The following values are all machine-learning estimates of the named functional's results, rather than calculations or measurements. Some random noise has been added.

Using surrogate HSE06, we find that the neutral binding energy (referenced to the two isolated neutral defects, positive if pairing is favoured) for 4H-SiC containing Be at a site normally held by Si and one P atom in place of a host C atom as nearest neighbours is 3.96 eV.
Within surrogate HSE06, the binding energy (separated minus paired, all defects neutral) for the nearest-neighbour configuration of Ag on the Ti sublattice and the Ni_i defect in TiO2 (I41/amd) comes to 4.07 eV.
Surrogate HSE06 puts the binding energy (cost of moving the two defects far apart, all species neutral) for the 1NN complex of Nb at an interstitial site with a single Na interstitial in hexagonal La2O3 at about 1.08 eV.
Q: What is the surrogate HSE06 defect-defect binding energy for a pair of adjacent defects in GeO2 (P42/mnm) comprising the Bi_Ge substitutional defect and one H atom in place of a host O atom (remark: all defects neutral)? A: about 1.9 eV.
In this work, the binding energy (separated minus paired, all defects neutral) for Ti substituting for Hf and a single Ru interstitial side by side in HfSiO4 at the surrogate HSE06 level is 1.6 eV.
For the binding energy (cost of moving the two defects far apart, all species neutral) of one Mn atom in an interstitial position and an extra Mo atom between lattice sites side by side in bixbyite In2O3, surrogate HSE06 yields about 1.7 eV.
The predicted association energy (energy released on pairing, with all species neutral) for Se on the O sublattice as a nearest neighbour of a single Bi atom replacing Ge in GeO2 (P42/mnm), using surrogate HSE06, is about -0.33 eV.
The surrogate HSE06 value of the defect-pair binding energy (all species neutral, positive for attraction) for the nearest-neighbour configuration of Ag substituting for Ga and the Ti interstitial in wurtzite GaN is 5.13 eV.
Using surrogate HSE06, we find that the binding energy for one In atom in place of a host Hf atom next to the Ni_i defect in polar orthorhombic HfO2 (remark: all defects neutral) is 5.2 eV.
According to surrogate HSE06, the pairwise binding energy for a complex of substitutional B on the Zr site and Cl occupying one O site at nearest-neighbour separation in monoclinic ZrO2 (remark: all defects neutral) equals 4.8 eV.
In this work, the neutral complex binding energy for one Nb atom in place of a host Mo atom as a nearest neighbour of an adsorbed B atom in monolayer MoS2 at the surrogate HSE06 level is 1.9 eV.
The predicted neutral-pair binding energy for the Au-on-Ga substitution as a nearest neighbour of S substituting for As in InGaAs2 (P-4m2), using surrogate HSE06, is 1.2 eV.
For the Sb_Si substitutional defect directly beside the Co_i defect in SiC (P63mc), surrogate HSE06 gives the pair dissociation energy (energy needed to split the neutral pair into isolated neutral defects) as about 1.2 eV.
Estimated pair binding energy for a single Zr interstitial with F at an interstitial site as its nearest neighbour in Sc2O3 (Ia-3) (remark: all defects neutral) (surrogate HSE06): 5.9 eV.
Checked the surrogate HSE06 neutral-pair binding energy (positive when the pair is more stable than its separate neutral parts) for the 1NN complex of Sn occupying one Cd site with a single Te vacancy in CdTe (F-43m) and got 1.2 eV.
